| compound | space group | functional | net magnetic moment [μB per atom] |
|---|---|---|---|
| (O2)SbF5 | Pbcn | ML-r²SCAN+rVV10 | 0.000 |